However they are worded, all statements below give machine-learned estimates of the named method's results, not calculations or measurements. Some random noise has been added.

The ML-HSE06 value of the defect-pair binding energy for an interstitial W atom with Na substituting for In as its nearest neighbour in InP (remark: all defects neutral) is 2.4 eV.
For the neutral-state binding energy of a single Zn interstitial and Li on the Ga sublattice on neighbouring sites in InGaZnO4, ML-HSE06 yields 4.0 eV.
According to ML-HSE06, the binding energy (energy released when two neutral defects form a neutral pair) for the nearest-neighbour configuration of a single Hf interstitial and the Zn_Ga substitutional defect in zinc-blende GaSb equals about 1.16 eV.
The ML-HSE06 value of the pair binding energy for As at a site normally held by C with the C_i defect as its nearest neighbour in SiC (F-43m) (remark: all defects neutral) is 0.86 eV.
What does ML-HSE06 give for the neutral-pair binding energy (positive when the pair is more stable than its separate neutral parts) of SiGe, ordered as zinc blende (the real alloy is random) containing the S interstitial and La on the Si sublattice as nearest neighbours? 1.85 eV.
Density functional theory with ML-HSE06 puts the defect-pair binding energy for the Cl_i defect adjacent to interstitial Pt in GaSb (F-43m) (remark: all defects neutral) at about 1.04 eV.
In the ML-HSE06 description of an extra Mo atom between lattice sites paired with P on the Ga sublattice at nearest-neighbour distance in In0.5Ga0.5As, with In and Ga in alternate (001) planes (the real alloy is mostly random), the defect-pair binding energy (all species neutral, positive for attraction) is 2.11 eV.
Question: For a defect pair in ZnTe with Cl occupying one Te site next to the As-on-Te substitution, what is the binding energy (drop in energy from two distant neutral defects to one neutral pair) in ML-HSE06? Answer: about 1.9 eV.
For a vacancy with four Sn on neighbouring lattice sites in germanium after capturing the Cr interstitial, the ML-HSE06 interstitial trapping energy (energy before capture minus energy after, neutral charge states throughout) is about 2.3 eV.
As for the Sb_Si substitutional defect sitting between the V3Ge (relaxed from COD 1538974) film and the SiGe(001) surface (remark: an idealized interface), the bulk-to-interface transfer energy (dopant energy at the best interface site minus that in the semiconductor) with ML-r2SCAN comes out at -1.41 eV.
[ML-r2SCAN] The film-substrate work of separation (including relaxation, with the impurity remaining on the surface where it is more stable) for Ag(111) deposited over B at an areal density of 13.0 nm^-2 on α-MoB-type WB(112) (remark: not checked against measurements) is 1.3 J/m2.
Density functional theory with ML-HSE06 puts the stepwise interstitial binding energy for a vacancy decorated with two Si on adjacent substitutional sites in germanium with the Nb_i defect attached (remark: all defects neutral) at 3.57 eV.
Here the dopant segregation energy for a single Ni interstitial at the Ti3Ir/Ge(111) interface (remark: an idealized interface) is given by ML-r2SCAN as -1.7 eV.
For the LaRh3/Si(111) interface with substitutional Se on the Si site (remark: an idealized interface), ML-r2SCAN gives the energy of segregation (dopant at the optimal interface site minus dopant in the semiconductor) as -2.17 eV.
Estimated binding energy of the added interstitial for the defect in germanium made by adding interstitial Ti to the dopant-decorated vacancy Bi4V (remark: all defects neutral) (ML-HSE06): about 1.1 eV.
